crystal; theory; specific interface energy γi [J m⁻²]
film of BePd on BeTe(001); ML-r2SCAN; 1.10
film of WSi2 on Ga2AsP(001); ML-r2SCAN; 1.98
film of GdSi on ZnO(0001); ML-r2SCAN; -4.18
PdAs2 on GaP(001); ML-r2SCAN; 0.97
film of PdCoO2 on AlGaSb2(001); ML-r2SCAN; -3.63
film of ZrIr3 on Ga2AsSb(001); ML-r2SCAN; 0.65
film of YCu2 on GaAs(100); ML-r2SCAN; -0.92
film of La2Sn5 on GaN(000-1); ML-r2SCAN; 0.99
film of Hf5Ge3 on ZnO(10-10); ML-r2SCAN; -1.97
film of ScIn3 on GaAs(110); ML-r2SCAN; 0.36
film of IrGe on CdTe(110); ML-r2SCAN; 1.01
HfNi2Si2 on Ge(001); ML-r2SCAN; 1.21
Ti5Si3 on CdS(10-10); ML-r2SCAN; -0.07
film of Au3Cu on GaN(000-1); ML-r2SCAN; 1.22
film of CuS on ZnS(001); ML-r2SCAN; 0.91
film of Ta2Co on 3C-SiC(100); ML-r2SCAN; 1.79